Machine-learning estimates, not calculations

formula, functional, remark, work of separation [J m⁻²]
fcc Co(100) grown on Mo2N(001), ML-estimated r2SCAN+rVV10, -, 3.52
Fm-3m Ag(111) on Fd-3m ScNi2(111), ML-estimated r2SCAN+rVV10, -, 3.02
Fm-3m ErSb(100) on P-3m1 ZrS2(0001), ML-estimated r2SCAN+rVV10, this method failed a lab check: work of separation, 0.6
Al(110) grown on cubic SrZrO3(100), ML-estimated r2SCAN+rVV10, this method failed a lab check: work of separation, 1.76
V3B4(110) grown on NbAs(101), ML-estimated r2SCAN+rVV10, -, 3.26
Pt2Ge(11-21) grown on FeP2(001), ML-estimated r2SCAN+rVV10, this method failed a lab check: work of separation, 2.86
TlBiTe2(01-12) grown on FeBO3(0001), ML-estimated r2SCAN+rVV10, -, 1.16
Fm-3m PrH2(110) on I4/m Hf5Te4(110), ML-estimated r2SCAN+rVV10, -, 1.1
LaCu2(0001) grown on Li(111), ML-estimated r2SCAN+rVV10, -, 1.99
LaSF(101) grown on CaSe(100), ML-estimated r2SCAN+rVV10, -, 1.05
P42/mnm IrO2(101) on R32 Ni3S2(10-11), ML-estimated r2SCAN+rVV10, -, 1.36
Ta(110) on a LaInO3(001) (orthorhombic perovskite structure) substrate, ML-estimated r2SCAN+rVV10, this method failed a lab check: a work of adhesion's change between two substrates, 3.73
TaNi3(010) grown on CaIn2P2(10-10), ML-estimated r2SCAN+rVV10, this method failed a lab check: work of separation, 2.69
Fm-3m Cu(100) on P63/mmc Ti2AlN(0001), ML-estimated r2SCAN+rVV10, -, 4.56
LuMg(100) grown on Sn2S3(001), ML-estimated r2SCAN+rVV10, this method failed a lab check: work of separation, 4.52
PtTe(0001) grown on ScAl3(110), ML-estimated r2SCAN+rVV10, -, 1.34
Tl(0001) on a Sr-terminated SrVO3(001) (cubic perovskite structure) substrate, ML-estimated r2SCAN+rVV10, "this method has passed no lab check, and failed one on pairs that react", 0.62
Lu(0001) grown on PbSb2O6(11-20), ML-estimated r2SCAN+rVV10, this method failed a lab check: work of separation, 5.56
Na(110) on Nb2C(01−11) (anti-CdI2 structure), ML-estimated r2SCAN+rVV10, "this method has passed no lab check, and failed one on pairs that react", 1.24
Au(111) grown on Ni3Si(111), ML-estimated r2SCAN+rVV10, -, 2.77
BaMg2P2(0001) grown on BaMg2Sb2(0001), ML-estimated r2SCAN+rVV10, -, 0.86
Im-3m Fe(110) on I4/mcm Cr5B3(112), ML-estimated r2SCAN+rVV10, -, 5.3
LaCu2(0001) grown on KCl(100), ML-estimated r2SCAN+rVV10, this method failed a lab check: work of separation, 0.32
tetragonal YSi2(001) grown on InGaP2(100) [zincblende (110)], ML-estimated r2SCAN+rVV10, this method failed a lab check: work of separation, 1.02
Fm-3m Co2MnSi(111) on P63/mcm Hf5Al3N(0001), ML-estimated r2SCAN+rVV10, -, 4.33
Fm-3m Au(111) on P21 HfZrO4(001) [ferroelectric hafnia (100)], ML-estimated r2SCAN+rVV10, this method failed a lab check: work of separation, 0.77
Na(110) grown on NaTmS2(0001), ML-estimated r2SCAN+rVV10, this method failed a lab check: work of separation, 0.64
CuAu(101) grown on CoGa(110), ML-estimated r2SCAN+rVV10, -, 2.7
P21/m TaS3(10-2) on Ibam Ba2ZnAs2(010), ML-estimated r2SCAN+rVV10, this method failed a lab check: work of separation, 0.56
RuAl(110) on GeO2(101) (rutile structure), ML-estimated r2SCAN+rVV10, this method failed a lab check: a work of adhesion's change between two substrates, 2.85
HfB2(10-11) grown on NdS(100), ML-estimated r2SCAN+rVV10, -, 1.68
Ti5Se4(100) grown on NiBr2(0001), ML-estimated r2SCAN+rVV10, this method failed a lab check: work of separation, 0.26